Estimated by a model fitted to DFT

surrogate HSE06 gives a complex of a Te_O substitution and an extra, interstitial Fe atom in monoclinic HfO2 in P21/c (remark: shallow levels aren't counted) a +3/+2 level, VBM-referenced of 1.76 eV.